Machine-learning estimates for real and hypothetical materials (not simulated directly).

formula, functional, remark, result
Im-3m W(100) on Fm-3m GeTe(110), ML-r2SCAN+rVV10 with HSE06 band edges, this method failed a lab check, Schottky barrier to the conduction band 0.36 eV
amorphous Te0.78Si0.22O2, ML-r2SCAN+rVV10, a learned potential made the glass, formation energy per atom -1.47 eV/atom